Output of a DFT surrogate for real and hypothetical materials (not calculations).

Ba₈Rh₂Ni [C2/m] / ML-DFT-r2SCAN / intraband plasma frequency: 1.7 eV
Ga (010) on top of YF₃ (001) (β-YF3 structure) / ML-r2SCAN+rVV10 (remark: this method failed a lab check) / interfacial cleavage energy: 0.5 J m⁻²
SnF₄ bilayer / ML-r2SCAN+rVV10 (remark: this method failed a lab check) / reversible work of separation per unit interface area: 0.47 J m⁻²
Na₂CoTi₂S₆ [C2/m] / ML-DFT-r2SCAN / hole effective mass: 1.7 m0
non-crystalline Si₀.₇Ta₀.₂₆Al₀.₀₄O₂.₁₁ / an ML model of a learned potential / density: 3.4 g/cm^3
(100) Ac₄Pt₃S surface [Amm2] / ML-DFT-r2SCAN / surface energy γ: 0.7 J m⁻²
RuCa on amorphous ZrO2 / ML-DFT-r2SCAN (remark: a learned potential made the glass; this method failed a lab check) / effective gate work function φm,eff: 3.6 eV
Si₀.₇₈Zn₀.₁₃La₀.₀₉O₁.₈₂₅ glass / ML-DFT-r2SCAN (remark: a learned potential made the glass) / low-frequency dielectric constant: 6.0
non-crystalline Ge₀.₁₄As₀.₃₂Se₀.₀₆S₀.₄₈ / ML-r2SCAN+D3 (remark: a learned potential made the glass) / energy of formation: -0.1 eV/atom
Fr₂SrF₄ [I4/mmm] / ML-DFT-r2SCAN / electron effective mass: 0.4 m0
TiAl₆ [Cmcm] / ML-DFT (LDA) / bulk elastic modulus: 104 GPa
Li (100) [Im3̄m]/Pd₄Se (100) [P4̄2₁c] / ML-r2SCAN+rVV10 (remark: this method failed a lab check) / work of separation (WoS): 3.0 J m⁻²